Predictions of a model fitted to DFT (not calculations).

Q: What does ML-r2SCAN give for YScCu4Ga2 intermetallic (#187)?
A: The stiffness coefficient c13 is 62 GPa.

Q: What does ML-r2SCAN give for Ba3Ho8Te2Se9 (#166)?
A: The stiffness coefficient c13 is 51 GPa.

Q: What does ML-r2SCAN+U give for FeSnPO6 (#102)?
A: The stiffness coefficient c13 is 148 GPa.

Q: What does ML-r2SCAN give for FeNi2Ru5 (I4/mmm)?
A: The stiffness coefficient c13 is 207 GPa.

Q: What does ML-r2SCAN give for NiPdGa (P4/nmm)?
A: The stiffness coefficient c13 is 145 GPa.

Task: estimate the ML-r2SCAN result for the barium silver scandium bromide BaAg2ScBr8 (#2).
Answer: stiffness coefficient c13 12 GPa

Q: What does ML-r2SCAN give for SrHf2Ga2Sn4Pd7 (#9)?
A: The stiffness coefficient c13 is 82 GPa.

Task: estimate the ML-r2SCAN+rVV10 result for Mn5Bi12Te21Rh4Se8 (#2).
Answer: stiffness coefficient c13 26 GPa

Task: estimate the ML-r2SCAN result for LaGa10Pd2 intermetallic (#69).
Answer: stiffness coefficient c13 61 GPa

Task: estimate the ML-r2SCAN+rVV10 result for ordered Bi2Te1.5Se1.5 (#160).
Answer: stiffness coefficient c13 18 GPa

Task: estimate the ML-r2SCAN+rVV10 result for Ba2Zn2Fe3Pd8 intermetallic (#8).
Answer: stiffness coefficient c13 67 GPa

Q: What does ML-r2SCAN give for YFeRhC2 (I-4m2)?
A: The stiffness coefficient c13 is 103 GPa.

Q: What does ML-r2SCAN give for the silver gallium thorium oxide AgGaThO4 (#82)?
A: The stiffness coefficient c13 is 96 GPa.

Task: estimate the ML-r2SCAN result for Y(HF)(BF4)2F (P21/m).
Answer: stiffness coefficient c13 29 GPa

Task: estimate the ML-r2SCAN result for the manganese cobalt zinc nitride MnCo2ZnN (#123).
Answer: stiffness coefficient c13 98 GPa

Q: What does ML-r2SCAN give for BaTi3 (P321)?
A: The stiffness coefficient c13 is 25 GPa.